Values estimated by a neural network for possibly hypothetical materials (not first-principles results).

## Al0.625Ga0.375As0.3125P0.6875/Al0.9375Ga0.0625As0.875Sb0.125, (001) orientation, at the in-plane lattice constant of GaAs
ML-HSE06+SOC results
remark: this method failed a lab check
valence-band edge of Al0.625Ga0.375As0.3125P0.6875 above that of Al0.9375Ga0.0625As0.875Sb0.125: -0.32 eV